Estimates, from a fitted model

# ML-estimated atomic volume Ω [Å³]; ML-estimated enthalpy of formation [eV/atom]; ML-estimated melting point T_m [K]; ML-estimated Young's modulus [GPa]
F | 15.2 -0.22 78.0 8.9
B6PO12 (R3c, #161) | 11.3 -2.61 942 84
Na3GdPb2O7 | 14.0 -1.87 1343 99
CoP2.99N0.01 | 14.3 -0.45 1592 291
Ni3P16H14O12 | 13.2 -0.80 582 40.8
K2FeCuF7 | 14.2 -2.60 1090 65
LuGe | 21 -0.89 1990 153
Tl2MnTe3.4GeS0.6 (I-42m, #121) | 30 -0.35 849 26.5
NaTa3(TiO6)2 | 12.0 -3.09 1757 187
CsScMo2O8 | 18.8 -2.49 1452 42.0
TmPr3MoO9 | 14.0 -3.34 2018 162
Cu(NSiO)2 | 11.7 -1.64 1502 152
Ca4Pd3H12 | 10.5 -0.53 1052 91
Ba6In2Se11Ge | 30 -1.66 1420 47.8
CeBa2IrO6 | 15.0 -2.70 2067 129
Cs2ZnPO4F | 17.9 -2.51 1178 46.7
GdCeO3 | 15.2 -3.81 2462 160
Ba2ErTaO6 | 15.0 -3.52 2861 221
LiSi2Ru | 13.1 -0.50 1454 194
Ca11Re4S24 | 22 -1.48 1389 69
Na2TiI6O18 (R-3, #148) | 14.7 -0.86 757 51
K2CrBr4 | 33 -1.61 793 18.9
Nd3AlO6 | 14.5 -3.70 2321 157
Zn3PSe2O2 | 18.9 -1.24 1264 64